formula; functional; minimum interfacial distance [Å]
C2/c Ta6S(001) on I4122 CdAs2(100), fit 2; ML-r2SCAN+rVV10; 2.5
tetragonal Nb3Si2(100) grown on cubic KZnF3(110); ML-r2SCAN+rVV10; 2.0
cubic VN(100) grown on hexagonal MoTe2(0001); ML-r2SCAN+rVV10; 3.1
hexagonal Cr2AlC(0001) grown on orthorhombic TiGe2(010); ML-r2SCAN+rVV10; 2.4